Output of a DFT surrogate for real and hypothetical materials (not calculations):

orthorhombic NiAgGa2 [Cmme] was studied in ML-r²SCAN, where its ε2 at 1 eV excluding the intraband (Drude) term equals 26.9.
Within ML-r²SCAN, tetragonal SrIn [I4/mmm] is found to have an ε2 at 1 eV excluding the intraband (Drude) term of 28.7.